Q: What does ML-r2SCAN give for the LaBPt<sub>2</sub>(010) surface (space group Cmcm)?
A: The electron work function is 3.59 eV.

Task: estimate the ML-r2SCAN result for the (010) surface plane of Y<sub>3</sub>Hf<sub>5</sub>N<sub>9</sub> (yttrium hafnium nitride) (space group Cm).
Answer: electron work function 2.23 eV

Q: What does ML-r2SCAN give for the (001) surface plane of Sc<sub>3</sub>Pt<sub>4</sub>Si<sub>2</sub> (scandium platinum silicide) (space group C2/m)?
A: The electron work function is 3.85 eV.

Task: estimate the ML-r2SCAN result for the (116) surface plane of RuCu<sub>3</sub> intermetallic (space group I4/mmm).
Answer: electron work function 4.74 eV